Within ML-r²SCAN+rVV10, La2PdPtSb2 (P3m1, trigonal) is found to have a ħω_p,min of 0.62 eV.